Surrogate-model predictions

Crystal & Method & Work of separation per unit area [J m-2] \\
\hline
orthorhombic Ir$_3$Si$_4$ (100) with an orthorhombic ScGe$_2$ (001) overlayer & ML-estimated r2SCAN+rVV10 & 2.54 \\
cubic VIr$_3$ (110) with a trigonal PtSe$_2$ (0001) overlayer & ML-estimated r2SCAN+rVV10 & 1.99 \\